SiGe (100) with a HfIr3 overlayer by ML-r2SCAN with HSE06 band edges (remark: this method failed a lab check) → n-type SBH 0.65 eV
Si (100) with an YPd3 overlayer, with segregated As by ML-r2SCAN with HSE06 band edges (remark: this method failed a lab check) → n-type SBH 0.40 eV
ZnO (0001) with an AuCu overlayer by ML-r2SCAN with HSE06 band edges (remark: this method failed a lab check) → n-type SBH 0.19 eV
AuGa on AlN(10-10) by ML-r2SCAN with HSE06 band edges (remark: this method failed a lab check) → n-type SBH 2.68 eV